Neural-network predictions.

Compound, Functional, Remark, Volumetric mass density [g/cc]
Ca₀.₅₄Al₀.₂₄W₀.₂₂ metallic glass, ML-r2SCAN, a learned potential made the glass, 3.68
amorphous Hf74Al26 oxynitride with 15% N, ML-r2SCAN+rVV10, a learned potential made the glass, 8.40
a-K₀.₀₆As₀.₀₄Te₀.₁₉S₀.₇₁, ML-r2SCAN+rVV10, a learned potential made the glass, 3.14
a-Ge₀.₅₂Te₀.₁₆Se₀.₃₂, ML-r2SCAN+rVV10, a learned potential made the glass, 5.06
amorphous La48In35Ga17 oxide, ML-r2SCAN+rVV10, a learned potential made the glass, 6.27
a-Ge₀.₅₈P₀.₀₈Te₀.₁₃S₀.₂₁, ML-r2SCAN+rVV10, a learned potential made the glass, 4.55
a-In₀.₁Ge₀.₃₇Se₀.₅₃, ML-r2SCAN+rVV10, a learned potential made the glass, 4.97
amorphous Si76Se15B9 oxide, ML-r2SCAN+rVV10, a learned potential made the glass, 2.48
"a-SiYBOxNy (Si:Y:B = 49:34:17, O:N = 52:48)", ML-r2SCAN+rVV10, a learned potential made the glass, 3.68
a-Sb₀.₀₈Te₀.₇₇Se₀.₁₅, ML-r2SCAN+rVV10, a learned potential made the glass, 5.65
amorphous As47Ge11Te24Se18, ML-r2SCAN+rVV10, a learned potential made the glass, 4.91
a-Si₀.₅₂Zr₀.₃₂Zn₀.₁₆O₁.₈₄, ML-r2SCAN+rVV10, a learned potential made the glass, 3.65
amorphous Si54As46, ML-r2SCAN+rVV10, a learned potential made the glass, 3.77
a-In₀.₁₂Ge₀.₄₄Se₀.₄₄, ML-r2SCAN+rVV10, a learned potential made the glass, 5.13
amorphous Al61La20Ti19 oxide, ML-r2SCAN+rVV10, a learned potential made the glass, 4.12
amorphous Zn40Sr35B25 oxide, ML-r2SCAN+rVV10, a learned potential made the glass, 4.43
a-In₀.₄₅Bi₀.₂₄As₀.₀₆S₀.₂₅, ML-r2SCAN+rVV10, a learned potential made the glass, 6.45
a-Si₀.₂As₀.₁₅Se₀.₆₅, ML-r2SCAN+rVV10, a learned potential made the glass, 3.67
a-Nb₀.₁₁As₀.₁Sb₀.₀₃Te₀.₇₆, ML-r2SCAN+rVV10, a learned potential made the glass, 5.59
a-Ge₀.₁₈Te₀.₅S₀.₃₂, ML-r2SCAN+rVV10, a learned potential made the glass, 4.48
a-Ge₀.₃Te₀.₁₁S₀.₅₉, ML-r2SCAN+rVV10, a learned potential made the glass, 3.08
"a-SiYAlOxNy (Si:Y:Al = 49:30:21, O:N = 49:51)", ML-r2SCAN+rVV10, a learned potential made the glass, 3.75
a-Zn₀.₃Si₀.₂₅As₀.₁Te₀.₃₅, ML-r2SCAN+rVV10, a learned potential made the glass, 4.74
a-Al₀.₅₅Si₀.₂₇Hf₀.₁₂Ta₀.₀₆O₁.₇₅₅, ML-r2SCAN+rVV10, a learned potential made the glass, 4.13